# Neural-network predictions for known or invented materials (not simulated directly)

According to ML-r2SCAN+rVV10 with HSE06 band edges, Co_{Zn} in AlZn2CuTe4 [I-42m] (remark: further charges may be stable) has a (0/1-) acceptor level above the valence band of 1.36 eV. According to ML-r2SCAN on a learned potential's paths, Au migration by the vacancy mechanism in Ti2NiPt2Au4 [Cm] (path: the easiest) has a migration energy of 0.73 eV. At the ML-r2SCAN level, PdPtNiTi [Pmmm] shows an enthalpy of formation of -0.69 eV/atom. At the ML-r2SCAN level, Ga5Mn2V [I4/mmm] shows a resistivity ρ at 300 K of 27.4 μΩ cm. At the ML-r2SCAN level, Nb3N [P-31m] shows an enthalpy of formation of -0.73 eV/atom. According to ML-r2SCAN+rVV10 with HSE06 band edges, CuZn(110) on LiF(001) (rock salt structure) has an Ec − EF at the interface of 6.29 eV. According to ML-r2SCAN+rVV10, Ga6LiSi [R-3m] (temperature: 300) has a directionally averaged lattice thermal conductivity κl at 300 K for a monoisotopic composition (Peierls–Boltzmann equation, r2SCAN) of 3.18 W/(m K). At the ML model of a learned potential level, amorphous 98SiO2·2Y2O3 shows a mass density of 2.28 g cm⁻³. According to ML-HSE06, TaSrNaKO4F [P2_1/c] has an estimated band-gap energy of 5.88 eV. According to ML-r2SCAN+U, with HSE06's ε∞, TiNiO3 [Cc] has a total (electronic + ionic) dielectric constant of 22.6. At the ML-r2SCAN+rVV10 level, In4Te7Se3 [Pm] shows a CBM effective mass of 0.38 mₑ. At the ML-r2SCAN+U+rVV10 level, MnBi2Cl8 [C2/m] shows a CBM effective mass of 0.88 mₑ. At the ML-HSE06+SOC level, the InP–Al0.0625Ga0.9375As0.625P0.375 heterointerface, pseudomorphic on GaAs(110) (remark: this method failed a lab check) shows a barrier height for holes going from InP to Al0.0625Ga0.9375As0.625P0.375 of -0.06 eV. At the ML-r2SCAN level, the Ir_Ti + Ti_Ir antisite pair in IrTiP [P-62m] (charge: 0) shows a formation energy of a close antisite pair of 2.22 eV. According to ML-r2SCAN+rVV10, a TbRbSe2(10-110) slab [R-3m] (from the bulk band edges) (remark: 4f levels left out) has a VBM depth below vacuum of 4.68 eV. At the ML-r2SCAN level, IrW on amorphous ZrO2, with 2 interfacial O atoms per nm² (remark: a learned potential made the glass; this method failed a lab check) shows an EWF of 4.42 eV.